melt-quenched amorphous As₃₄Se₁₇Te₄₉
functional: ML-r2SCAN+D3
remark: a learned potential made the glass
ΔE_f: 0.1 eV atom⁻¹

melt-quenched amorphous Ge₁₁Se₇₅Si₁₄
functional: ML-r2SCAN+D3
remark: a learned potential made the glass
ΔE_f: -0.2 eV atom⁻¹

melt-quenched amorphous Sc₂O₃-doped SiO₂ (22.7 mol% Sc₂O₃)
functional: ML-r²SCAN
remark: a learned potential made the glass
ΔE_f: -3.2 eV atom⁻¹

amorphous Al79As17Y4 oxide
functional: ML-r²SCAN
remark: a learned potential made the glass
ΔE_f: -2.9 eV atom⁻¹

melt-quenched amorphous Al₂O₃-CaO-GeO₂ (22.2 mol% CaO and 19 mol% GeO₂, balance Al₂O₃)
functional: ML-r²SCAN
remark: a learned potential made the glass
ΔE_f: -3.0 eV atom⁻¹

amorphous As28Te60S12
functional: ML-r2SCAN+D3
remark: a learned potential made the glass
ΔE_f: 0.1 eV atom⁻¹

melt-quenched amorphous Al₂O₃/La₂O₃-doped SiO₂ (20.2 mol% Al₂O₃ and 2.5 mol% La₂O₃)
functional: ML-r²SCAN
remark: a learned potential made the glass
ΔE_f: -3.0 eV atom⁻¹

melt-quenched amorphous Al₂₀Sb₂₂Te₅₈
functional: ML-r2SCAN+D3
remark: a learned potential made the glass
ΔE_f: -0.2 eV atom⁻¹

melt-quenched amorphous Ga₄₂S₈Sb₃Si₁₁Te₃₆
functional: ML-r2SCAN+D3
remark: a learned potential made the glass
ΔE_f: -0.3 eV atom⁻¹

melt-quenched amorphous As₅₈Sb₂₂Te₂₀
functional: ML-r2SCAN+D3
remark: a learned potential made the glass
ΔE_f: 0.1 eV atom⁻¹

melt-quenched amorphous As₁₅Ge₂₈Sb₅Te₅₂
functional: ML-r2SCAN+D3
remark: a learned potential made the glass
ΔE_f: 0.1 eV atom⁻¹

amorphous Ta57Si39Y4 oxynitride with 6% N
functional: ML-r²SCAN
remark: a learned potential made the glass
ΔE_f: -2.8 eV atom⁻¹

melt-quenched amorphous As₂₃S₃₉Sb₂₆Te₁₂
functional: ML-r2SCAN+D3
remark: a learned potential made the glass
ΔE_f: -0.1 eV atom⁻¹

amorphous Si86Ta8Sr6 oxide
functional: ML-r²SCAN
remark: a learned potential made the glass
ΔE_f: -2.9 eV atom⁻¹

melt-quenched amorphous As₃₃Ge₈Se₄₆Te₁₃
functional: ML-r2SCAN+D3
remark: a learned potential made the glass
ΔE_f: 0.0 eV atom⁻¹

melt-quenched amorphous Sb₄₅Se₅₅
functional: ML-r2SCAN+D3
remark: a learned potential made the glass
ΔE_f: -0.2 eV atom⁻¹

melt-quenched amorphous Si₀.₈₇Sr₀.₁₃OxNy (N/(N+O) = 0.14)
functional: ML-r²SCAN
remark: a learned potential made the glass
ΔE_f: -2.7 eV atom⁻¹

melt-quenched amorphous Y₀.₄₉Si₀.₄₅La₀.₀₆OxNy (N/(N+O) = 0.17)
functional: ML-r²SCAN
remark: a learned potential made the glass
ΔE_f: -3.1 eV atom⁻¹

melt-quenched amorphous Ta₂O₅-SiO₂-TiO₂ (33.3 mol% Ta₂O₅ and 16 mol% TiO₂, balance SiO₂)
functional: ML-r²SCAN
remark: a learned potential made the glass
ΔE_f: -2.9 eV atom⁻¹

melt-quenched amorphous Ge₁₂Sb₁₅Se₇₃
functional: ML-r2SCAN+D3
remark: a learned potential made the glass
ΔE_f: -0.1 eV atom⁻¹

melt-quenched amorphous Si₀.₈₅Mg₀.₁₅OxNy (N/(N+O) = 0.06)
functional: ML-r²SCAN
remark: a learned potential made the glass
ΔE_f: -2.8 eV atom⁻¹

melt-quenched amorphous Si₀.₈₆Mg₀.₁₄OxNy (N/(N+O) = 0.16)
functional: ML-r²SCAN
remark: a learned potential made the glass
ΔE_f: -2.6 eV atom⁻¹

melt-quenched amorphous Al₂O₃-Ta₂O₅-SiO₂ (31.9 mol% SiO₂ and 28.6 mol% Ta₂O₅, balance Al₂O₃)
functional: ML-r²SCAN
remark: a learned potential made the glass
ΔE_f: -3.0 eV atom⁻¹

melt-quenched amorphous Si₀.₆₇Al₀.₃₃OxNy (N/(N+O) = 0.07)
functional: ML-r²SCAN
remark: a learned potential made the glass
ΔE_f: -2.8 eV atom⁻¹

amorphous Mg42Al42Si10Ta6 oxide
functional: ML-r²SCAN
remark: a learned potential made the glass
ΔE_f: -3.0 eV atom⁻¹

melt-quenched amorphous As₁₆Ge₁₉Se₅₆Te₉
functional: ML-r2SCAN+D3
remark: a learned potential made the glass
ΔE_f: -0.1 eV atom⁻¹

amorphous Ge18Si12As4Se41S25
functional: ML-r2SCAN+D3
remark: a learned potential made the glass
ΔE_f: -0.3 eV atom⁻¹

melt-quenched amorphous Ta₀.₇₄Si₀.₂₆OxNy (N/(N+O) = 0.21)
functional: ML-r²SCAN
remark: a learned potential made the glass
ΔE_f: -2.5 eV atom⁻¹

amorphous Si7Sb8As9Se76
functional: ML-r2SCAN+D3
remark: a learned potential made the glass
ΔE_f: -0.1 eV atom⁻¹

melt-quenched amorphous SiO₂-MgO-TiO₂ (17 mol% MgO and 13 mol% TiO₂, balance SiO₂)
functional: ML-r²SCAN
remark: a learned potential made the glass
ΔE_f: -2.9 eV atom⁻¹

amorphous Ta39As37Y24 oxide
functional: ML-r²SCAN
remark: a learned potential made the glass
ΔE_f: -2.8 eV atom⁻¹

melt-quenched amorphous Al₂O₃-SiO₂-Y₂O₃ (31.9 mol% SiO₂ and 5 mol% Y₂O₃, balance Al₂O₃)
functional: ML-r²SCAN
remark: a learned potential made the glass
ΔE_f: -3.1 eV atom⁻¹